Machine-learning estimates, not calculations

We ran ML-predicted HSE06 on the Pd_C-C_i complex in 4H-SiC and found that its binding energy (positive if they attract) (Pd_C(+1) + C_i(+1) → Pd_C–C_i(+2)) is 1.94 eV. When Ga replacing a Ge atom next to Hf replacing a Ge atom in zinc-blende SiGe in F-43m (an ordered alloy) is calculated with ML-predicted HSE06, the complex binding energy, Ga_Ge(-1) + Hf_Ge(0) → Ga_Ge–Hf_Ge(-1) is 0.04 eV. We ran ML-predicted HSE06 on Mo substituting for Hf paired with Zr at a Hf site in monoclinic HfO2 (remark: shallow levels aren't counted) and found that its thermodynamic +1/0 level above the valence band is 3.23 eV. We ran ML-estimated HSE06 on Te on N's site next to interstitial Mn in β-Si3N4 and found that its pair binding energy at total charge 0 is 1.3 eV. We ran estimated HSE06 on the Re_Ga substitutional defect with the O_N substitutional defect as its nearest neighbour in wurtzite GaN and found that its charge-neutral pair binding energy is 1.11 eV. When a single Li interstitial and W at a site normally held by La side by side in rhombohedral LaAlO3 in R-3c is calculated with ML-predicted HSE06, the neutral-state association energy is 1.22 eV. When a single Mn interstitial directly beside Mo on the Al sublattice in α-Al2O3 in R-3c is calculated with estimated HSE06, the binding energy for Mo_Al(+2) + Mn_i(+2) → Mo_Al–Mn_i(+4) is -1.16 eV. When Ga_i, q = +1 in wurtzite ZnO is calculated with ML-r2SCAN, the long-range migration barrier is 0.71 eV. When substitutional Sn on the Ca sublattice next to a Cr interstitial in fluorite CaF2 is calculated with surrogate HSE06, the binding energy, neutral complex from neutral partners is 1.08 eV. We ran surrogate HSE06 on the Hf_B-Fe_i pair in c-BN and found that its neutral complex dissociation energy is 1.66 eV. We ran estimated HSE06 on the Mg_W-H_i complex in bulk 2H-WS2 and found that its binding energy of the -1 complex is 1.68 eV. When the first-neighbour pair formed by Ni on the Ga sublattice and Hf at a site normally held by Ga in β-Ga2O3 in C2/m is calculated with surrogate HSE06 (remark: shallow levels aren't counted), the E(+1/0) − E_VBM is 1.09 eV. We ran ML-estimated HSE06 on the C_As-Zr_Ga pair in zinc-blende GaAs in F-43m and found that its pair binding energy at total charge 0 is 0.49 eV. We ran ML-predicted HSE06 on Ca on Zr's site next to a vacancy of Zr in monoclinic ZrO2 in P21/c and found that its binding energy, neutral complex from neutral partners is 1.23 eV. When Fe on La's site next to N on O's site in hexagonal La2O3 is calculated with estimated HSE06, the charge-conserving binding energy for Fe_La(0) + N_O(+4) → Fe_La–N_O(+4) is 1.37 eV. When migration of the vanadium interstitial in BeO in P63mc (wurtzite, singly positive) is calculated with ML-predicted r2SCAN, the migration barrier is 1.85 eV. We ran ML-predicted HSE06 on a complex of As replacing a N atom and a C_Al substitution in wurtzite AlN and found that its binding energy of the +1 complex is 1.99 eV. We ran surrogate HSE06 on Be on C's site next to Ga on C's site in diamond (C) (remark: shallow levels aren't counted) and found that its -1/-2 thermodynamic level (from VBM) is 4.91 eV. When a carbon atom occupying an oxygen site next to an I_O substitution in α-quartz SiO2 is calculated with surrogate HSE06 (remark: shallow levels aren't counted), the +2/+1 charge-state transition energy above the VBM is 1.56 eV. We ran ML-predicted r2SCAN on Al(i) in charge state +1 in TiO2 in I41/amd (anatase) and found that its migration barrier is 1.4 eV. When a complex of I at an O site and a Nb atom occupying an In site in bixbyite In2O3 is calculated with ML-HSE06 (remark: shallow levels aren't counted), the transition level above valence band (+5/+3) is 0.23 eV. When a nearest-neighbor pair of an O atom at an interstitial site and a S atom occupying a Ge site in diamond-cubic Ge in Fd-3m is calculated with estimated HSE06 (remark: shallow levels aren't counted), the ε(+1/0) − E_V is 0.3 eV. We ran ML-predicted HSE06 on In at a Ge site paired with an In atom occupying a Ge site in α-quartz GeO2 in P3121 (remark: shallow levels aren't counted) and found that its transition level above valence band (-1/-2) is 2.65 eV. When Ca on Sc's site next to interstitial H in cubic Sc2O3 in Ia-3 is calculated with ML-HSE06 (remark: shallow levels aren't counted), the position of the 0/-2 level above the VBM is 4.1 eV. We ran estimated HSE06 on the 1NN complex of an extra F atom between lattice sites with C occupying one O site in zircon-type ZrSiO4 and found that its binding energy of the complex formed via C_O(+2) + F_i(-1) → C_O–F_i(+1) is 2.85 eV. When one S atom in place of a host Si atom directly beside one Mn atom in an interstitial position in Si-I is calculated with ML-HSE06, the binding energy in the neutral charge state is 1.5 eV. When the Si interstitial in charge state 0 in bulk 2H-WSe2 is calculated with ML-predicted HSE06, the kinetic barrier to long-range diffusion is 0.98 eV. We ran surrogate HSE06 on N on O's site next to Na on Ga's site in InGaZnO4 in P2/m (an ordered alloy) (remark: shallow levels aren't counted) and found that its ε(+2/+1) − E_V is 1.79 eV. When the Mg_Ga-V_P pair in zinc-blende GaP is calculated with ML-estimated HSE06, the binding energy with pair and constituents neutral is 2.3 eV. We ran ML-predicted HSE06 on Ga in place of one Zn atom paired with Ge in place of one Zn atom in zinc-blende ZnSe and found that its binding energy (attraction positive) for Ga_Zn(+1) + Ge_Zn(+2) → Ga_Zn–Ge_Zn(+3) is -0.57 eV. We ran ML-HSE06 on a complex of substitutional Nb on the Mo sublattice and Nb at a Mo site in molybdenite (MoS2) in P63/mmc and found that its defect-pair binding energy for Nb_Mo(-1) + Nb_Mo(-1) → Nb_Mo–Nb_Mo(-2) is -0.53 eV. When Mg on Si moving with a neighbouring V_Si in orthorhombic NiSi is calculated with ML-predicted r2SCAN, the migration enthalpy is 1.95 eV.